Calculated results with some random noise added

compound & space group & case & method & remark & result \\
\hline
bixbyite Y$_{2}$O$_{3}$ & Ia-3 & diffusion of the Ca$_\text{Y}$-V$_\text{Y}$ complex, 4- charge state & approximate hybrid DFT (HSE06) & The guest and the vacancy have formal charges of one sign, so they may repel, and be kept together only by the definition & migration barrier (in all three dimensions) 2.67 eV \\
Ga2O3 & C2/m & N migration by the vacancy mechanism, β-phase, on O's site, paired with a vacancy of O, charge -1 & approximate DFT (r2SCAN) & - & migration barrier (along [0 1 0]) 3.8 eV \\
garnet Y$_{3}$Al$_{5}$O$_{12}$ & Ia-3d & diffusion of interstitial vanadium, 2+ charge state, unpaired electrons: 3 & approximate hybrid DFT (HSE06) & - & migration barrier (in all three dimensions) 1.2 eV \\
zircon-type ZrSiO$_{4}$ & I4$_{1}$/amd & diffusion of interstitial ruthenium, 1+ charge state, unpaired electrons: 1 & approximate DFT (r2SCAN) & If the spin changes on the way, to 3 unpaired electrons, the barrier in r2SCAN could be as low as 1.00 eV; If the spin changes on the way, to 3 unpaired electrons, the barrier in HSE06 could be as low as 1.02 eV & migration barrier (at least along [0 0 1]) 1.81 eV \\
rhombohedral LaAlO$_{3}$ & R-3c & diffusion of interstitial platinum, 2+ charge state & approximate DFT (r2SCAN) & - & migration barrier (in all three dimensions) 3.96 eV \\
hcp Co & P6$_{3}$/mmc & diffusion of the Re$_\text{Co}$-V$_\text{Co}$ complex & approximate DFT (r2SCAN) & - & migration barrier (in all three dimensions) 0.74 eV \\
wurtzite GaN & P6$_{3}$mc & diffusion of the Ca$_\text{Ga}$-V$_\text{Ga}$ complex, 4- charge state & approximate DFT (r2SCAN) & The guest and the vacancy have formal charges of one sign, so they may repel, and be kept together only by the definition & migration barrier (within the (0 0 1) plane) 2.1 eV \\
4H-SiC & P6$_{3}$mc & diffusion of interstitial nickel, neutral charge state & approximate DFT (r2SCAN) & - & migration barrier (within the (0 0 1) plane) 1.74 eV \\
BeO & P63mc & Sb migration by the interstitial mechanism, wurtzite, charge +3 & approximate hybrid DFT (HSE06) & In r2SCAN a form with the displaced host atom further from the guest, or the host further rearranged, lies up to 0.1 eV below the lowest compact form & migration barrier (in all three dimensions) 1.8 eV \\
θ-Al$_{2}$O$_{3}$ & C2/m & diffusion of interstitial indium, 3+ charge state & approximate hybrid DFT (HSE06) & The r2SCAN search in the smaller supercell gave a path whose top lies 0.5 eV above this path's highest saddle in that same cell; In r2SCAN a form with the displaced host atom further from the guest, or the host further rearranged, lies up to 0.5 eV below the lowest compact form; The r2SCAN search in 100 sites also met a path whose top is at only about 0.8 eV & migration barrier (along [0 1 0]) 1.43 eV \\
fluorite-type CaF$_{2}$ & Fm-3m & diffusion of interstitial molybdenum, 2+ charge state & approximate DFT (r2SCAN) & r2SCAN's barrier changed by -0.50 eV from the smaller supercell to the larger, so it may not be converged in the cell's size; The program warned of excitonic_instability at the lowest form or on the highest hop, so an electronic state may not be the lowest; At the highest saddle the closed shell isn't the lowest electronic state; If the spin changes on the way, to 2 unpaired electrons, the barrier in r2SCAN in the smaller cell could be as low as 3.77 eV; If the spin changes on the way, to 4 unpaired electrons, the barrier in r2SCAN could be as low as 2.74 eV; If the spin changes on the way, to 4 unpaired electrons, the barrier in HSE06 could be as low as 2.74 eV & migration barrier (in all three dimensions) 4.22 eV \\
rhombohedral YOF & R-3m & diffusion of the Mg$_\text{Y}$-V$_\text{Y}$ complex, 4- charge state & approximate hybrid DFT (HSE06) & 1 of the search's elastic bands or relaxations gave no result, which could hide a lower path; The guest and the vacancy have formal charges of one sign, so they may repel, and be kept together only by the definition & migration barrier (within the (0 0 1) plane) 3.44 eV \\
ZnO & P63mc & Cr migration by the interstitial mechanism, wurtzite, charge +3, unpaired electrons: 3 & approximate DFT (r2SCAN) & - & migration barrier (within the (0 0 1) plane) 1.29 eV \\
anatase TiO$_{2}$ & I4$_{1}$/amd & diffusion of interstitial gallium, 3+ charge state & approximate hybrid DFT (HSE06) & - & migration barrier (in all three dimensions) 0.89 eV \\
zinc-blende InP & F-43m & diffusion of interstitial palladium, neutral charge state & approximate DFT (r2SCAN) & - & migration barrier (in all three dimensions) 0.78 eV \\
Ge & Fd-3m & W migration by the interstitial mechanism, diamond-cubic, charge 0 & approximate DFT (r2SCAN) & At the highest saddle the closed shell isn't the lowest electronic state; If the spin changes on the way, to 2 unpaired electrons, the barrier in r2SCAN in the smaller cell could be as low as 0.76 eV; If the spin changes on the way, to 4 unpaired electrons, the barrier in r2SCAN in the smaller cell could be as low as 0.84 eV & migration barrier (in all three dimensions) 0.98 eV \\
hcp Ti & P6$_{3}$/mmc & diffusion of interstitial hydrogen & approximate DFT (r2SCAN) & - & migration barrier (in all three dimensions) 0.98 eV \\
C & Fd-3m & Sn migration by the interstitial mechanism, diamond-cubic, charge 0, unpaired electrons: 2 & approximate DFT (r2SCAN) & If the spin changes on the way, to 0 unpaired electrons, the barrier in r2SCAN could be as low as 5.76 eV; If the spin changes on the way, to 0 unpaired electrons, the barrier in HSE06 could be as low as 5.79 eV; In r2SCAN, in the smaller cell, this record's own spin lies at only 5.92 eV at the highest saddle of the path with 0 unpaired electrons & migration barrier (in all three dimensions) 6.68 eV \\